# Estimates from a network trained on simulations for real and hypothetical materials (not first-principles results)

Calculations on the (0001) surface of strontium manganese arsenide SrMn<sub>2</sub>As<sub>2</sub> (No. 164) with ML-DFT (r2SCAN) yield a VBM depth below vacuum of 3.87 eV.